Output of a DFT surrogate for real and hypothetical materials:

amorphous Co66C28O6 at 2.331 g/cm³ / ML-r2SCAN (remark: a learned potential made the glass) / static relative permittivity ε_r 14.7
Li2Sr2Ag15 [R-3m, rhombohedral], (01-15) face / ML-r2SCAN / specific surface energy 0.84 J/m^2